Machine-learning estimates, not calculations

Q: What does surrogate r2SCAN+rVV10 give for Fm-3m VN(100) on Cmcm YGe3(001)?
A: The interfacial work of separation is 1.45 J/m2.

Task: estimate the surrogate r2SCAN+rVV10 result for I4/mcm Ta5Si3(110) on Fm-3m Rb2PbCl6(110) (remark: this method failed a lab check: work of separation).
Answer: interfacial work of separation 2.31 J/m2

Task: estimate the surrogate r2SCAN+rVV10 result for the Hf5Al3N(10-11) [P63/mcm]/Fe3Al(110) [Fm-3m] interface.
Answer: interfacial work of separation 3.31 J/m2

Task: estimate the surrogate r2SCAN+rVV10 result for Cmcm ScGe(111) on R-3m MgAl2Se4(0001) (remark: this method failed a lab check: work of separation).
Answer: interfacial work of separation 0.35 J/m2

Q: What does surrogate r2SCAN+rVV10 give for P6/mmm HfB2(10-11) on Fm-3m NbN(100)?
A: The interfacial work of separation is 2.68 J/m2.

Task: estimate the surrogate r2SCAN+rVV10 result for P63/mmc Hf3Al3C5(0001) on F-43m BAs(111)B (remark: this method failed a lab check: work of separation).
Answer: interfacial work of separation 3.04 J/m2

Task: estimate the surrogate r2SCAN+rVV10 result for the Nb5Si3(101) [I4/mcm]/RbLuO2(0001) [R-3m] interface (remark: this method failed a lab check: work of separation).
Answer: interfacial work of separation 0.46 J/m2

Q: What does surrogate r2SCAN+rVV10 give for the ZnF2(110) [P42/mnm]/SiC(110) [F-43m] interface?
A: The interfacial work of separation is 2.43 J/m2.